Estimates, from a fitted model

Columns: ML-estimated Young's modulus [GPa]; ML-estimated volume modulus [GPa]; ML-estimated formation energy [eV/atom]; ML-estimated volume per atom [Å³ per atom]; ML-estimated melting point T_m [kelvins]
Mn2IC, 74, 57, -0.18, 17.38, 1370
Ag2Se0.91S0.09, 32.5, 63, -0.12, 20.3, 1060
HfTi3Si2Ge2, 228, 143, -0.76, 15.95, 2030
cubic Nb0.03V0.97C0.964 (Fm-3m), 456, 282, -0.56, 9.38, 3065
Ti0.3W0.7C, 521, 367, -0.41, 10.30, 2978
La0.95Ce0.05B4, 335, 174, -0.59, 11.19, 2843
HfNbMoTiZrC5, 439, 254, -0.79, 11.56, 2935
Ta0.23V0.77C, 473, 299, -0.60, 9.71, 3177
Dy3Nb0.35Ta0.65O7, 203, 147, -3.67, 13.30, 2390
V2Ge0.1As0.9C, 272, 203, -0.56, 11.89, 2086
Fe2MoIn, 177, 157, 0.04, 14.40, 1522
Pm-3m Mn0.09Cu0.91Pt3, 212, 247, -0.13, 14.28, 1586
Ni2AlO2, 195, 187, -1.74, 9.89, 1646
Ni4.95Ge2Rh0.05, 174, 183, -0.30, 11.69, 1291
tetragonal PrH4N2 (I4_1/amd), 62, 44.5, -0.66, 10.27, 850
Hf0.4Ta0.6C0.94, 502, 301, -0.94, 11.54, 3961
BaAl5, 84, 55, -0.23, 23.0, 1283
Al0.8Co6.32W0.8536Ge0.0264, 260, 207, -0.10, 11.57, 1534
orthorhombic VO2H (P2_12_12_1), 175, 126, -2.04, 8.66, 1459
Ba2CuN2, 59, 50, -0.56, 22.0, 1171
Hf3Zr2C3N2, 440, 250, -1.51, 12.36, 3391
Sr3Yb2Cl2O5, 108, 76, -3.35, 17.62, 1951
V8C, 181, 192, -0.18, 12.71, 1992
Yb0.667Gd0.1001Er0.667Lu0.567Si2O7, 187, 153, -3.54, 12.66, 2161